Q: What does an ML model of the study of a defect (r2SCAN, against HSE06's band edges) give for the point defect Ni_Al in monoclinic ordered Ga₀.₁₂₅Al₀.₈₇₅N (space group Cm) (remark: further charges may be stable)?
A: The defect formation energy at mid-gap under the most favorable growth conditions is 3.22 eV.

Task: estimate the ML-r2SCAN with HSE06 band edges result for Se on F's site in YSeF (space group P4/nmm) (in the growth that favours it most) (remark: further charges may be stable).
Answer: formation energy with the Fermi level at midgap 2.45 eV

Task: estimate the ML-r2SCAN with HSE06 band edges result for the point defect Au_Sc in triclinic AuScHfO₅ (space group P1) (in the growth that favours it most) (remark: further charges may be stable).
Answer: formation energy with the Fermi level at midgap 1.57 eV

Task: estimate the ML model of the study of a defect (r2SCAN, against HSE06's band edges, with one trapped carrier's self-interaction removed) result for interstitial H in TiAs2O7 (space group C2/c) (remark: further charges may be stable).
Answer: defect formation energy at mid-gap under the most favorable growth conditions -0.22 eV

Task: estimate the ML-r2SCAN+rVV10 with HSE06 band edges result for the point defect C_N in rhombohedral SnNBr (space group R3̄m) (in the growth that favours it most) (remark: further charges may be stable).
Answer: formation energy with the Fermi level at midgap 2.58 eV

Q: What does ML-r2SCAN with HSE06 band edges give for the point defect Te_Ta in rhombohedral Ge₂Ta₂O₉ (space group R3̄c) (in the growth that favours it most) (remark: further charges may be stable)?
A: The formation energy with the Fermi level at midgap is 0.57 eV.

Q: What does ML-r2SCAN+rVV10 with HSE06 band edges give for the point defect Hᵢ in monoclinic LuSb₂₄As₇S₄₈ (space group Cm) (in the growth that favours it most) (remark: further charges may be stable)?
A: The formation energy with the Fermi level at midgap is 0.67 eV.

Q: What does ML-r2SCAN with HSE06 band edges give for the point defect Sn_Mg in tetragonal Ba₂MgSn₂O₇ (space group P4̄2₁m) (in the growth that favours it most) (remark: further charges may be stable)?
A: The formation energy with the Fermi level at midgap is -0.85 eV.

Task: estimate the ML-r2SCAN with HSE06 band edges result for the point defect Sn_Sb in orthorhombic MgSb (space group Pbca) (in the growth that favours it most) (remark: further charges may be stable).
Answer: formation energy with the Fermi level at midgap 0.81 eV

Task: estimate the ML model of the study of a defect (r2SCAN, against HSE06's band edges) result for Au on N's site in Zn2PN3 (space group Cc) (remark: further charges may be stable).
Answer: defect formation energy at mid-gap under the most favorable growth conditions 5.37 eV

Q: What does ML-r2SCAN with HSE06 band edges give for the point defect Mg_In in hexagonal InGaO₃ (space group P6₃/mmc) (in the growth that favours it most) (remark: further charges may be stable)?
A: The formation energy with the Fermi level at midgap is 1.53 eV.

Task: estimate the ML-r2SCAN+rVV10 with HSE06 band edges result for the point defect Se_Mg in orthorhombic Mg₃O₂Se (space group Cmcm) (in the growth that favours it most) (remark: further charges may be stable).
Answer: formation energy with the Fermi level at midgap 3.21 eV

Q: What does ML-r2SCAN+rVV10 with HSE06 band edges give for the point defect Eu_Mg in tetragonal BaMgBiF (space group P4/nmm) (in the growth that favours it most) (remark: further charges may be stable)?
A: The formation energy with the Fermi level at midgap is 1.20 eV.

Task: estimate the ML model of the study of a defect (r2SCAN, against HSE06's band edges) result for the point defect Pᵢ in orthorhombic Al₃BN₄ (space group Pmn2₁) (remark: further charges may be stable).
Answer: defect formation energy at mid-gap under the most favorable growth conditions 7.01 eV

Task: estimate the ML-r2SCAN with HSE06 band edges result for the point defect Cl_O in perovskite yttrium scandate (in the growth that favours it most) (remark: further charges may be stable).
Answer: formation energy with the Fermi level at midgap 0.97 eV

Task: estimate the ML model of the study of a defect (r2SCAN+rVV10, against HSE06's band edges) result for interstitial S in AgGaTeSe (space group I212121) (remark: further charges may be stable).
Answer: defect formation energy at mid-gap under the most favorable growth conditions 1.62 eV